Please note that all values here are machine-learned estimates of the indicated method's results, not actual calculations or measurements. Some random noise has been added.

Result for the V(110)/V-ended V2AlC(0001) (211 MAX structure) boundary decorated with 13.1 Cl atoms per square nanometre (remark: not checked against measurements), estimated r2SCAN level, relaxed work of separation: 2.1 J/m2.
Based on estimated r2SCAN, the segregation energy per dopant atom for the YZn (relaxed from COD 1541248)/Si(110) heterointerface hosting an extra Cu atom between lattice sites (remark: an idealized interface) is estimated at -1.5 eV.
Method: estimated HSE06; property: binding energy (separated minus paired, all defects neutral); structure: an interstitial Li atom paired with vanadium at a site normally held by Si at nearest-neighbour distance in Si; value: 0.6 eV.
The estimated r2SCAN+rVV10 data give the relaxed separation energy per unit area for the interface between Ti(0001) and BaO-ended cubic perovskite-type BaZrO3(001) containing an amount of O equivalent to 0.83 ML (remark: this method failed a lab check: a work of adhesion's change between two substrates) as 1.3 J/m2.
